monoclinic As2TeMg2 in No. 5
functional: ML-HSE
estimated VBM–CBM gap: 1.57 eV